| Crystal | Space group | Functional | Remark | Result |
|---|---|---|---|---|
| Na₄Al₃CoH₁₆ | Cmme | ML-HSE | - | predicted band gap Eg 4.37 eV |
| bilayer ZrTiS4 | - | ML-r²SCAN+rVV10 | this method failed a lab check | work of separation W_sep 0.296 J/m² |
| amorphous SiO₂–HfO₂ dielectric stack incorporating a layer of Sm–Gd–O with cation fractions of 50% Sm and 50% Gd | - | ML-r²SCAN | a learned potential made the glass; this method failed a lab check; the HfO2 is largely crystalline | ΔVt -0.477 V |
| MgPdGeO₄ | Pnma | ML-r²SCAN+U | without LO-TO splitting | highest-frequency Γ mode without LO–TO splitting 813 cm-1 |
| Rb₃NbAg₇Se₈ | Imma | ML-r²SCAN | - | compression modulus 27.3 GPa |
| Ta₂MnZnF₁₅ | P1̄ | ML-r²SCAN+U+rVV10 and HSE06 | - | clamped-ion dielectric permittivity ε(∞) 2.29 |
| V2C on AlGaN2(0001) | - | ML-r²SCAN with HSE06 band edges | this method failed a lab check | Schottky barrier to the conduction band 1.03 eV |
| Sc9Bi4As2Se3 | Cm | ML-r²SCAN | - | compression modulus 72 GPa |
| VRh₂Pt | P4/mmm | ML-r²SCAN, quasi-harmonic to first order | - | r2SCAN-calculated average linear thermal expansivity at T = 300 K 8.7 ppm/K |
| silver(I) selenite | P2₁/c | ML-r²SCAN | - | clamped-ion dielectric permittivity ε(∞) 4.61 |
| V₆Mo₆WO₃₆ | P2₁/c | ML-r²SCAN | - | CBM effective mass 1.21 m_e |
| melt-quenched amorphous Ta₀.₉₄Al₀.₀₄Zr₀.₀₂Ox | - | ML-r²SCAN+rVV10 | a learned potential made the glass | Young's modulus E 92 GPa |